Q: What does ML-HSE06 give for Al on Si's site in Mg2SiO4 (space group Pnma) (remark: further charges may be stable)?
A: The acceptor level (0/-) above E_v is 1.27 eV.

Q: What does ML-HSE06 give for substitutional aluminum on the carbon site (Al_{C}) in As2H11C3N2F3 (space group P1) (remark: further charges may be stable)?
A: The acceptor level (0/-) above E_v is 2.50 eV.

Task: estimate the ML-r²SCAN with HSE06 band edges result for substitutional titanium on the tantalum site (Ti_{Ta}) in GaTaO4 (gallium tantalum oxide) (space group P2/c) (remark: further charges may be stable).
Answer: acceptor level (0/-) above E_v 1.12 eV

Task: estimate the ML-r²SCAN with HSE06 band edges result for S vacancy in Ga6AgSb3S5 (space group P-43n) (remark: further charges may be stable).
Answer: acceptor level (0/-) above E_v 1.07 eV

Q: What does ML-r²SCAN with HSE06 band edges give for cadmium on the germanium site (Cd_{Ge}) in CdCu2GeS4 (space group I-4) (remark: further charges may be stable)?
A: The acceptor level (0/-) above E_v is 0.19 eV.

Q: What does ML-HSE06 give for substitutional cobalt on the aluminum site (Co_{Al}) in Rh2O3(II)-type Al2O3 (remark: further charges may be stable)?
A: The acceptor level (0/-) above E_v is 3.10 eV.

Task: estimate the ML-DD-RSH-CAM result for substitutional nitrogen on the oxygen site (N_{O}) in spodumene (AlLiSi2O6) (remark: further charges may be stable).
Answer: acceptor level (0/-) above E_v 4.48 eV

Task: estimate the ML-DD-RSH-CAM result for substitutional fluorine on the tellurium site (F_{Te}) in SrTe (strontium telluride) (space group Fm-3m) (remark: further charges may be stable).
Answer: acceptor level (0/-) above E_v 3.00 eV

Task: estimate the ML-r²SCAN with HSE06 band edges result for substitutional arsenic on the chromium site (As_{Cr}) in Bi2ZnCrO6 (bismuth zinc chromium oxide) (space group P1) (remark: further charges may be stable).
Answer: acceptor level (0/-) above E_v 1.89 eV

Task: estimate the ML-HSE06 result for Li on Zn's site in CaZnGe2As4 (space group I-4) (remark: further charges may be stable).
Answer: acceptor level (0/-) above E_v 0.02 eV

Q: What does ML-r²SCAN+rVV10 with HSE06 band edges give for substitutional zinc on the magnesium site (Zn_{Mg}) in CaMg2Bi2 intermetallic (space group P-3m1) (remark: further charges may be stable)?
A: The acceptor level (0/-) above E_v is 1.06 eV.

Q: What does ML-r²SCAN with HSE06 band edges give for Mn on Ta's site in Ta2O5 (space group C2/c) (remark: further charges may be stable)?
A: The acceptor level (0/-) above E_v is 1.35 eV.

Q: What does ML-r²SCAN with HSE06 band edges give for Ta on Nb's site in CsLiLaNbO5 (space group P4/nmm) (remark: further charges may be stable)?
A: The acceptor level (0/-) above E_v is 4.65 eV.

Q: What does ML-DD-RSH-CAM give for substitutional nickel on the scandium site (Ni_{Sc}) in ScTaO4 (scandium tantalum oxide) (space group P2/c) (remark: further charges may be stable)?
A: The acceptor level (0/-) above E_v is 1.66 eV.

Task: estimate the ML-HSE06 result for Be vacancy in Cd3BeTe4 (space group P-43m) (remark: further charges may be stable).
Answer: acceptor level (0/-) above E_v 0.39 eV

Q: What does ML-r²SCAN with HSE06 band edges give for K on Ba's site in Ba2TiPoO6 (space group Fm-3m) (remark: further charges may be stable)?
A: The acceptor level (0/-) above E_v is 0.11 eV.

Task: estimate the ML-HSE06 result for sulfur on the indium site (S_{In}) in BiInS3 (bismuth indium sulfide) (space group P21/m) (remark: further charges may be stable).
Answer: acceptor level (0/-) above E_v 1.01 eV

Task: estimate the ML-r²SCAN+rVV10 with HSE06 band edges result for selenium on the zinc site (Se_{Zn}) in Zn3BeSe4 (zinc beryllium selenide) (space group I-42m) (remark: further charges may be stable).
Answer: acceptor level (0/-) above E_v 1.98 eV

Task: estimate the ML-r²SCAN+rVV10 with HSE06 band edges result for substitutional rhodium on the antimony site (Rh_{Sb}) in In3SbSe6 (space group P-1) (remark: further charges may be stable).
Answer: acceptor level (0/-) above E_v 0.93 eV

Q: What does ML-r²SCAN with HSE06 band edges give for substitutional chromium on the germanium site (Cr_{Ge}) in GdKGe2O6 (space group C2/c) (remark: further charges may be stable)?
A: The acceptor level (0/-) above E_v is 4.27 eV.

Task: estimate the ML-r²SCAN with HSE06 band edges result for Pm on Ge's site in BeGeP2 (space group I-42d) (remark: further charges may be stable; 4f levels left out).
Answer: acceptor level (0/-) above E_v 0.29 eV

Q: What does ML-DD-RSH-CAM give for substitutional selenium on the chlorine site (Se_{Cl}) in RbCl2F7 (space group P-1) (remark: further charges may be stable)?
A: The acceptor level (0/-) above E_v is 5.94 eV.

Task: estimate the ML-DD-RSH-CAM result for the calcium vacancy (V_{Ca}) in Ca8O9 (space group Immm) (remark: further charges may be stable).
Answer: acceptor level (0/-) above E_v 1.82 eV

Q: What does ML-r²SCAN+rVV10 with HSE06 band edges give for Li on Hg's site in MgHg2CdTe4 (space group I-42m) (remark: further charges may be stable)?
A: The acceptor level (0/-) above E_v is 0.02 eV.